ML estimates for possibly hypothetical materials (not first-principles results).

Cs2N2Te [#21] / ML-r²SCAN / hole mass 2.2 m_e
Ra2CaSc2O6 [#139], neutral O vacancy (V_O), O-rich conditions / ML-r²SCAN / formation energy 6.3 eV
Zr/β-Ga2O3 (001) / ML-r²SCAN / interface energy -5.1 J/m²
Ra3Sb4O12 [#204], (211) facet / ML-GGA-PBEsol / surface energy 0.7 J/m2